Neural-network predictions (not first-principles results):

ML-r²SCAN run on TiScAl (C2/m) finished: shear modulus of elasticity = 54 GPa
ML-r²SCAN run on Fr2Ba3H8 (R-3m) finished: shear modulus of elasticity = 10 GPa
ML-r²SCAN run on AuNi2Sn (Imm2) finished: shear modulus of elasticity = 36 GPa
ML-r²SCAN run on BCo4Cu3Ga4 (P3m1) finished: shear modulus of elasticity = 61 GPa